Neural-network predictions for real and hypothetical materials.

Mn6GePo4 (space group I4/mmm) / ML-r²SCAN / electronic permittivity: 11
Ca3NbO5 (space group P2_1/c, monoclinic) / ML-HSE06 / electronic permittivity: 4.1
CaPbS3 (space group Pnma) / ML-HSE06 / electronic permittivity: 9
NH4TlGe2Cl6 (space group R3) / ML-HSE06 / electronic permittivity: 3.5
Ba4TiSb4 (space group P42/nmc) / ML-r²SCAN / electronic permittivity by r2SCAN: 10
BiSb3S6 (space group P21/m) / ML-r²SCAN / electronic permittivity by r2SCAN: 11
Sr2HfZrO6 (space group Cm, monoclinic) / ML-HSE06 / electronic permittivity: 3.9
HgGaAsSe (space group R3m) / ML-HSE06 / electronic permittivity: 11